Rough figures, taken from calculations and perturbed at random

approximate r2SCAN gives W atom at an interstitial site carrying total charge +2 in BN (zinc-blende) a migration barrier (in all three dimensions) of 2.44 eV. approximate HSE06 predicts that the interstitial Ru atom carrying total charge +2 in GeO2 (α-quartz, unpaired electrons: 2) (remark: If the spin changes on the way, to 4 unpaired electrons, the barrier in r2SCAN could be as low as 0.44 eV; If the spin changes on the way, to 4 unpaired electrons, the barrier in HSE06 could be as low as 0.42 eV) has a migration enthalpy (along [0 0 1]) of 0.65 eV. approximate HSE06 predicts that interstitial Na in the +1 charge state in monoclinic ZrO2 has a migration barrier (within the (-1 0 2) plane) of 2.43 eV. approximate HSE06 predicts that Ti in interstitial configuration carrying total charge +4 in LiTaO3 (rhombohedral) has a diffusion barrier (in all three dimensions) of 3.11 eV. approximate r2SCAN predicts that Be atom at an interstitial site with charge +2 in HfO2 (monoclinic) has a migration enthalpy (along [0 0 1]) of 0.95 eV. approximate r2SCAN gives W interstitial [+3] in ZnSe (F-43m) (zinc-blende, unpaired electrons: 3) a migration energy (in all three dimensions) of 1.16 eV. approximate HSE06 gives interstitially diffusing Mo in charge state +2 in orthorhombic YF3 (unpaired electrons: 2) a migration barrier (along [0 1 0]) of 1.72 eV. approximate HSE06 predicts that the +1 state of Mo in interstitial configuration in Ge (diamond-cubic, unpaired electrons: 1) (remark: The search reached its limit of time before it had tried every likely hop, so a lower path is likelier than usual; The program warned of excitonic_instability at the lowest form or on the highest hop, so an electronic state may not be the lowest; If the spin changes on the way, to 3 unpaired electrons, the barrier in r2SCAN could be as low as 0.68 eV; If the spin changes on the way, to 5 unpaired electrons, the barrier in r2SCAN in the smaller cell could be as low as 0.83 eV) has a diffusion barrier (in all three dimensions) of 0.93 eV.